Learned estimates of DFT results for real and hypothetical materials

1. tetragonal In4Si3Pt (space group P4/mmm, #123): ML-r2SCAN permittivity at 633 nm (ε1) -9.2
2. tetragonal LaTbInBi (space group P4mm, #99): ML-r2SCAN permittivity at 633 nm (ε1) 0.8